Learned estimates of DFT results (not first-principles results)

| Crystal | Space group | Theory | Estimated band gap [eV] |
|---|---|---|---|
| tetragonal Hg4RbP3 | P4/mmm | ML-r²SCAN | 0.00 |
| Mg2AuGa8 | P4/mmm | ML-r²SCAN | 0.00 |